Estimates from a network trained on simulations for materials that may not exist (not calculations):

At the ML-r2SCAN level, tetragonal intermetallic Pd$_{6}$AuAl (I4$_{1}$/amd) shows a lowest plasma frequency of 4.36 eV.
At the ML-r2SCAN level, tetragonal La$_{3}$Al$_{6}$V$_{7}$Cu$_{3}$Pt$_{4}$ (P4mm) shows a lowest plasma frequency of 0.91 eV.
According to ML-r2SCAN, tetragonal intermetallic Sn$_{2}$Na (P4/nmm) has a lowest plasma frequency of 3.10 eV.
At the ML-r2SCAN level, trigonal intermetallic Ba$_{8}$Pd$_{2}$PtIn (P$\bar{3}$m1) shows a lowest plasma frequency of 1.65 eV.
At the ML-r2SCAN level, orthorhombic intermetallic Cr$_{3}$Mo (Amm2) shows a lowest plasma frequency of 2.92 eV.
According to ML-r2SCAN+U, In3Ni2PtO6 (C2/m) has a lowest plasma frequency of 1.27 eV.
According to ML-r2SCAN, trigonal Y$_{30}$Mg$_{9}$Al$_{26}$Fe$_{4}$Ni$_{3}$ (P3m1) has a lowest plasma frequency of 1.08 eV.
According to ML-r2SCAN+rVV10, Ba3Ca3ZrTiP6 (P-3m1) has a lowest plasma frequency of 0.84 eV.